(101)-oriented LaAgAsO surface (No. 129)
functional: ML-DFT-r2SCAN
work function: 3.69 eV

Ir(111)/monolayer MoSSe (Se side down)
functional: ML-r²SCAN+rVV10
work per unit area to rigidly separate the interface: 1.17 J m⁻²

Np4Nb2Ni6O21 (P1), (02-1) surface, from the bulk band edges
functional: ML-DFT-HSE06
valence band maximum below the vacuum level: 6.82 eV

amorphous SiO2/HfO2 with an oxide layer of Pa
functional: ML-DFT-r2SCAN
remark: a learned potential made the glass; this method failed a lab check; the HfO2 is largely crystalline
gate threshold voltage shift: -0.213 V